Estimated by a model fitted to DFT

estimated r2SCAN+rVV10 run on ZrSi(001) (Cmcm)/WN(0001) (P-6m2) finished: work of interfacial separation = 4.9 J/m2
estimated r2SCAN+rVV10 run on Fm-3m GeTe(111) on I4/mmm Ba2ZrO4(110) finished: work of interfacial separation = 0.7 J/m2
estimated r2SCAN+rVV10 run on I4/mcm Hf2Si(211) on P63/mmc Ti(10-11) finished: work of interfacial separation = 4.1 J/m2
estimated r2SCAN+rVV10 run on R32 Ni3Se2(10-11) on P42/mnm MgF2(100) (remark: this method failed a lab check: work of separation) finished: work of interfacial separation = 0.3 J/m2